Estimates for ideal, clean interfaces

At the ML-predicted r²SCAN+rVV10 level, Ni3Se2(11-20) covered by Fe(100) shows a work of separation of 3.47 J/m².